# Estimates from a network trained on simulations for materials that may not exist (not simulated directly)

Formula & Space group & Case & Functional & Remark & Valence band maximum below the vacuum level [eV] \\
\hline
GdTeF (111) surface & P4/nmm & from the bulk band edges & ML-r2SCAN & - & 4.62 \\
C10H18Cl2O2 & P21 & (001) surface, from the bulk band edges & ML-HSE06 & - & 6.95 \\
Ag2HgSiTe4 & I-42m & (001) surface, from the bulk band edges & ML-r²SCAN+rVV10 & - & 4.77 \\
Sr$_3$SnO$_5$ (110) surface & Imma & from the bulk band edges & ML-HSE06 & - & 4.78 \\
Cr$_2$WO$_6$ (001) surface & P4$_2$/mnm & from the bulk band edges & ML-HSE06 & - & 5.25 \\
NdRhO3 & Pnma & (100) surface, from the bulk band edges & ML-r2SCAN & 4f levels left out & 4.82 \\
Bi2HgS4 & C2/m & (20-1) surface, from the bulk band edges & ML-r²SCAN+rVV10 & - & 5.68 \\
RbAsO2 & C2/c & (110) surface, from the bulk band edges & ML-HSE06 & - & 4.75 \\
Ac$_3$Si$_2$O$_8$Cl (110) surface & Pnma & from the bulk band edges & ML-r2SCAN & - & 6.74 \\
Li5MnO4 & P21 & (100) surface, from the bulk band edges & ML-HSE06 & - & 4.50 \\
La$_3$HfGe$_2$Sb$_3$O$_{18}$ (10$\bar{1}$2) surface & P312 & from the bulk band edges & ML-HSE06 & - & 8.23 \\
chalcopyrite-type CuPN$_2$ (110) surface & - & from the bulk band edges & ML-HSE06 & - & 6.20 \\
aluminum tantalate (AlTaO$_4$) & C2/m & (001) facet, from the bulk band edges & ML-HSE06 & - & 8.21 \\
BaSnS$_2$ (100) surface & Cmcm & from the bulk band edges & ML-r²SCAN+rVV10 & - & 4.11 \\
TaS4 & C2/c & (10-1) surface, from the bulk band edges & ML-r²SCAN+rVV10 & - & 4.71 \\
scandium pyrogermanate (Sc$_2$Ge$_2$O$_7$) & P1 & (010) facet, from the bulk band edges & ML-r2SCAN & - & 7.68 \\
Li4Mg3Si2N6 & C2/m & (001) surface, from the bulk band edges & ML-r2SCAN & - & 3.24 \\
P$_2$O$_2$S (0001) surface & R$\bar{3}$m & from the bulk band edges & ML-HSE06 & - & 6.54 \\
MgNiPdF$_6$ (10$\bar{1}$2) surface & P$\bar{3}$1c & from the bulk band edges & ML-HSE06 & - & 8.74 \\
CuBa9O10 & P-1 & (100) surface, from the bulk band edges & ML-r²SCAN+U & - & 2.82 \\
LuTiVF$_6$ (001) surface & C2/c & from the bulk band edges & ML-r²SCAN+U & - & 3.81 \\
PbB$_2$ (110) surface & I4$_1$22 & from the bulk band edges & ML-r²SCAN+rVV10 & - & 4.25 \\
NiBPO5 & P3221 & (10-10) surface, from the bulk band edges & ML-r2SCAN & - & 8.71 \\
Na3TaO4 & Pmn21 & (010) surface, from the bulk band edges & ML-r2SCAN & - & 5.51 \\